Surrogate-model predictions

Fe(110)/Ba4As2O(001)
functional: ML-estimated r²SCAN+rVV10
remark: this method failed a lab check: work of separation
ideal work of separation (W_sep): 1.37 J m⁻²

hexagonal C(0001)/RbO(011)
functional: ML-estimated r²SCAN+rVV10
remark: this method failed a lab check: work of separation
ideal work of separation (W_sep): 0.27 J m⁻²

fcc Co(100)/Ta3B2(110)
functional: ML-estimated r²SCAN+rVV10
ideal work of separation (W_sep): 4.66 J m⁻²

IrO2(110)/Lu(0001)
functional: ML-estimated r²SCAN+rVV10
ideal work of separation (W_sep): 6.09 J m⁻²

KPrTe2(0001)/tetragonal BaTiO3(210)
functional: ML-estimated r²SCAN+rVV10
ideal work of separation (W_sep): 0.79 J m⁻²

Nb5B6(010)/Sm2O2Te(101)
functional: ML-estimated r²SCAN+rVV10
remark: this method failed a lab check: work of separation
ideal work of separation (W_sep): 2.14 J m⁻²

Pnma Sb2Se3(101) on P4/nmm LaOF(001)
functional: ML-estimated r²SCAN+rVV10
ideal work of separation (W_sep): 0.47 J m⁻²

c-BN(100)/Ca2ZnN2(001)
functional: ML-estimated r²SCAN+rVV10
ideal work of separation (W_sep): 4.99 J m⁻²

I4/mmm Gd2BiO2(001) on Fm-3m Pd(111)
functional: ML-estimated r²SCAN+rVV10
ideal work of separation (W_sep): 3.8 J m⁻²

Pnma Co2Si(001) on I41md NbP(103)
functional: ML-estimated r²SCAN+rVV10
ideal work of separation (W_sep): 3.31 J m⁻²

FeSe2(010)/tetragonal ZrO2(101)
functional: ML-estimated r²SCAN+rVV10
ideal work of separation (W_sep): 0.35 J m⁻²

Mo2B(211)/Sr2Nb5O9(001)
functional: ML-estimated r²SCAN+rVV10
ideal work of separation (W_sep): 2.05 J m⁻²

V2AlC(0001)/Ni3P(101)
functional: ML-estimated r²SCAN+rVV10
ideal work of separation (W_sep): 4.75 J m⁻²

TaNi3(001)/Ba2Nb5O9(001)
functional: ML-estimated r²SCAN+rVV10
ideal work of separation (W_sep): 2.01 J m⁻²

Pd13Te3(100)/LaSF(001)
functional: ML-estimated r²SCAN+rVV10
remark: this method failed a lab check: work of separation
ideal work of separation (W_sep): 1.55 J m⁻²

LaCd(111)/TiSi2(111) [Fddd]
functional: ML-estimated r²SCAN+rVV10
ideal work of separation (W_sep): 2.53 J m⁻²

Ni3S2(01-12)/ZnCN2(110)
functional: ML-estimated r²SCAN+rVV10
remark: this method failed a lab check: work of separation
ideal work of separation (W_sep): 1.2 J m⁻²

TmTl(111)/ZrTe(10-11)
functional: ML-estimated r²SCAN+rVV10
ideal work of separation (W_sep): 1.98 J m⁻²

Fd-3m Bi2Ru2O7(111) on P-3m1 SrMg2N2(0001)
functional: ML-estimated r²SCAN+rVV10
remark: this method failed a lab check: work of separation
ideal work of separation (W_sep): 2.03 J m⁻²

P6/mmm La10Si8O3(10-10) on P4/mmm NbIr(100)
functional: ML-estimated r²SCAN+rVV10
ideal work of separation (W_sep): 3.49 J m⁻²

YGe3(010)/Y2C3(110)
functional: ML-estimated r²SCAN+rVV10
ideal work of separation (W_sep): 2.28 J m⁻²

Ag(110)/Y5Si3(10-10)
functional: ML-estimated r²SCAN+rVV10
ideal work of separation (W_sep): 2.29 J m⁻²

PdTe(0001)/Ir(100)
functional: ML-estimated r²SCAN+rVV10
ideal work of separation (W_sep): 3.45 J m⁻²

I4/mmm BaO2(001) on P63mc ZnO(10-10)
functional: ML-estimated r²SCAN+rVV10
ideal work of separation (W_sep): 0.76 J m⁻²

NbAs(103)/Bi2O2Se(103)
functional: ML-estimated r²SCAN+rVV10
remark: this method failed a lab check: work of separation
ideal work of separation (W_sep): 1.06 J m⁻²

Ga4GeO8(001)/SrBr2(001)
functional: ML-estimated r²SCAN+rVV10
ideal work of separation (W_sep): 0.65 J m⁻²

TiC(100)/YCuO2(11-22)
functional: ML-estimated r²SCAN+rVV10
remark: this method failed a lab check: work of separation
ideal work of separation (W_sep): 1.27 J m⁻²

MoSe2(0001)/Li2O(111)
functional: ML-estimated r²SCAN+rVV10
ideal work of separation (W_sep): 0.38 J m⁻²

Cu3Al(001)/AgAlS2(110)
functional: ML-estimated r²SCAN+rVV10
remark: this method failed a lab check: work of separation
ideal work of separation (W_sep): 1.43 J m⁻²

Pm-3m LaB6(111) on Cmcm CsCuO(010)
functional: ML-estimated r²SCAN+rVV10
remark: this method failed a lab check: work of separation
ideal work of separation (W_sep): 0.98 J m⁻²

F-43m GaSb(110) on R-3m CuCrO2(1-102)
functional: ML-estimated r²SCAN+rVV10
ideal work of separation (W_sep): 0.9 J m⁻²

LiI(100)/K2HgO2(001)
functional: ML-estimated r²SCAN+rVV10
ideal work of separation (W_sep): 0.21 J m⁻²